1. Zr<sub>5</sub>Mo<sub>4</sub>H<sub>5</sub>N<sub>4</sub> [I4/mmm, tetragonal]: ML-r²SCAN shear modulus 115 GPa
2. Be<sub>2</sub>Cr<sub>2</sub>Sn<sub>3</sub>B<sub>2</sub>S<sub>8</sub>O<sub>6</sub> [P6<sub>3</sub>mc, hexagonal]: ML-r2SCAN+rVV10 shear modulus 50 GPa
3. KGdThTe<sub>6</sub> [Imm2, orthorhombic]: ML-r²SCAN shear modulus 14 GPa
4. Zr<sub>2</sub>ZnReW<sub>2</sub>N<sub>8</sub> [P2<sub>1</sub>/c, monoclinic]: ML-r²SCAN shear modulus 122 GPa
5. YTaF<sub>8</sub> [C2/c, monoclinic]: ML-r2SCAN+rVV10 shear modulus 34 GPa
6. La<sub>5</sub>Ga<sub>3</sub>Se [P6<sub>3</sub>/mcm, hexagonal]: ML-r²SCAN shear modulus 23 GPa
7. YAuSi [P-62m, hexagonal]: ML-r²SCAN shear modulus 59 GPa
8. Na<sub>2</sub>Sr<sub>2</sub>Ni<sub>8</sub>Fe<sub>8</sub>O<sub>31</sub>F [P1, triclinic]: ML-r2SCAN+U shear modulus 67 GPa
9. indium sulfide iodide (InSI) [Pmmn, orthorhombic]: ML-r²SCAN shear modulus 11 GPa
10. Zn3Ga2S6 [P3m1]: ML-r2SCAN+rVV10 shear modulus 28 GPa
11. Ru<sub>5</sub>Co<sub>2</sub>Al<sub>7</sub> [C2/m, monoclinic]: ML-r²SCAN shear modulus 124 GPa
12. CsLiZrSe3 [P1]: ML-r2SCAN+rVV10 shear modulus 15 GPa